Neural-network predictions (not calculations).

We ran ML-r2SCAN+rVV10 on monoclinic Cs2SiSeS2 (space group C2/m, #12) and found that its me* is 1.28 m0.